# Estimates from a network trained on simulations for possibly hypothetical materials (not first-principles results)

KNbB2O6 in Pmn21
functional: ML-HSE
estimated band-gap energy: 4.99 eV